Surrogate-model predictions for real and hypothetical materials (not calculations)

## SrBi$_2$MnO$_6$ in P$\bar{1}$, #2
ML-r2SCAN+U results
energy offset ΔE to the next same-spin valence band: 0.077 eV

## CoAg2Si4 in P4/mmm
ML-r2SCAN results
longitudinal speed of sound: 5.33 km/s

## Li$_3$Mn$_2$Tl$_3$PbBr$_{18}$ in P312, #149
ML-r2SCAN+U+rVV10 results
ΔE$_f$ with SOC: -0.97 eV per atom

## Mg$_2$InAsTe$_2$ in P6$_3$mc, #186, T = 300 K
ML-r2SCAN+rVV10 results
median free path ℓ of the phonons that carry heat: 95 nm